amorphous Zn-Ga-W-O (cation ratio Zn:Ga:W = 73:14:13)
functional: ML-r²SCAN+rVV10
remark: a learned potential made the glass
elastic modulus: 81 GPa

amorphous germanium-antimony-tellurium-sulfur (8 at.% Ge, 35 at.% Sb, 23 at.% Te and 34 at.% S)
functional: ML-r²SCAN+rVV10
remark: a learned potential made the glass
elastic modulus: 21 GPa

amorphous Ge-Al-Zr-Sr-O (cation ratio Ge:Al:Zr:Sr = 40:34:23:3)
functional: ML-r²SCAN+rVV10
remark: a learned potential made the glass
elastic modulus: 103 GPa

amorphous Si₀.₃₉₇C₀.₁₉₁N₀.₄₁₂:H (32 at.% H, ρ = 2.725 g/cm³)
functional: ML-r²SCAN+rVV10
remark: a learned potential made the glass
elastic modulus: 214 GPa

amorphous La-Hf-Zr-Te-O (cation ratio La:Hf:Zr:Te = 52:38:6:4)
functional: ML-r²SCAN+rVV10
remark: a learned potential made the glass
elastic modulus: 98 GPa

amorphous Al/Ta-doped HfO₂ (15 cation % Al and 7 cation % Ta)
functional: ML-r²SCAN+rVV10
remark: a learned potential made the glass
elastic modulus: 150 GPa

amorphous Bi58Ga38La4 oxynitride with 11% N
functional: ML-r²SCAN+rVV10
remark: a learned potential made the glass
elastic modulus: 58 GPa

amorphous iron-molybdenum-germanium-boron (63 at.% Fe, 14 at.% Mo, 9 at.% Ge and 14 at.% B)
functional: ML-DFT (r2SCAN)
remark: a learned potential made the glass; the modulus is about 15% above a fully relaxed glass's
elastic modulus: 154 GPa

amorphous Si-Ta-Ti-O (cation ratio Si:Ta:Ti = 68:20:12)
functional: ML-r²SCAN+rVV10
remark: a learned potential made the glass
elastic modulus: 67 GPa

amorphous Hf₂₆.₄Al₄.₉Si₁.₇Zr₁.₇O₆₁.₃N₃.₉
functional: ML-r²SCAN+rVV10
remark: a learned potential made the glass
elastic modulus: 150 GPa

amorphous Hf82Si10Ta8 oxide
functional: ML-r²SCAN+rVV10
remark: a learned potential made the glass
elastic modulus: 137 GPa

amorphous Hf68Nb24Si8 oxide
functional: ML-r²SCAN+rVV10
remark: a learned potential made the glass
elastic modulus: 122 GPa

amorphous Fe75P19Si6
functional: ML-DFT (r2SCAN)
remark: a learned potential made the glass; the modulus is about 15% above a fully relaxed glass's
elastic modulus: 152 GPa

amorphous Co76Ta18Si6
functional: ML-DFT (r2SCAN)
remark: a learned potential made the glass; the modulus is about 15% above a fully relaxed glass's
elastic modulus: 172 GPa

amorphous aluminum-tellurium (21 at.% Al and 79 at.% Te)
functional: ML-r²SCAN+rVV10
remark: a learned potential made the glass
elastic modulus: 21 GPa

amorphous Si-Ga-W-Zn-O (cation ratio Si:Ga:W:Zn = 38:35:16:11)
functional: ML-r²SCAN+rVV10
remark: a learned potential made the glass
elastic modulus: 57 GPa

amorphous Sb11Ge9Se80
functional: ML-r²SCAN+rVV10
remark: a learned potential made the glass
elastic modulus: 14 GPa

amorphous Si21Te44Se35
functional: ML-r²SCAN+rVV10
remark: a learned potential made the glass
elastic modulus: 14 GPa

amorphous Sn-Al-Ga-Si-O (cation ratio Sn:Al:Ga:Si = 63:26:6:5)
functional: ML-r²SCAN+rVV10
remark: a learned potential made the glass
elastic modulus: 136 GPa

amorphous Sb44Ga7Se49
functional: ML-r²SCAN+rVV10
remark: a learned potential made the glass
elastic modulus: 24 GPa

amorphous tantalum-arsenic-selenium-sulfur (12 at.% Ta, 23 at.% As, 55 at.% Se and 10 at.% S)
functional: ML-r²SCAN+rVV10
remark: a learned potential made the glass
elastic modulus: 19 GPa

amorphous Nb-Ta-Hf-O (cation ratio Nb:Ta:Hf = 51:34:15)
functional: ML-r²SCAN+rVV10
remark: a learned potential made the glass
elastic modulus: 80 GPa

amorphous germanium-antimony-selenium (44 at.% Ge, 31 at.% Sb and 25 at.% Se)
functional: ML-r²SCAN+rVV10
remark: a learned potential made the glass
elastic modulus: 40 GPa

amorphous aluminum-carbon (15 at.% Al and 85 at.% C, ρ = 2.686 g/cm³)
functional: ML-r²SCAN+rVV10
remark: a learned potential made the glass
elastic modulus: 354 GPa

amorphous Ag43Ge18Bi39
functional: ML-r²SCAN+rVV10
remark: a learned potential made the glass
elastic modulus: 39 GPa

amorphous As53Hf47 oxide
functional: ML-r²SCAN+rVV10
remark: a learned potential made the glass
elastic modulus: 77 GPa

amorphous Zr₂₀.₇Ca₈.₇Hf₈.₃O₅₃.₆N₈.₇
functional: ML-r²SCAN+rVV10
remark: a learned potential made the glass
elastic modulus: 124 GPa

amorphous cobalt-nickel-phosphorus (54 at.% Co, 29 at.% Ni and 17 at.% P)
functional: ML-DFT (r2SCAN)
remark: a learned potential made the glass; the modulus is about 15% above a fully relaxed glass's
elastic modulus: 145 GPa

amorphous germanium-selenium-sulfur (6 at.% Ge, 53 at.% Se and 41 at.% S)
functional: ML-r²SCAN+rVV10
remark: a learned potential made the glass
elastic modulus: 11 GPa

amorphous titanium-selenium (29 at.% Ti and 71 at.% Se)
functional: ML-r²SCAN+rVV10
remark: a learned potential made the glass
elastic modulus: 32 GPa

amorphous (Te₀.₄₅Zr₀.₄₅Si₀.₁)O₂
functional: ML-r²SCAN+rVV10
remark: a learned potential made the glass
elastic modulus: 67 GPa

amorphous nickel-yttrium (53 at.% Ni and 47 at.% Y)
functional: ML-DFT (r2SCAN)
remark: a learned potential made the glass; the modulus is about 15% above a fully relaxed glass's
elastic modulus: 54 GPa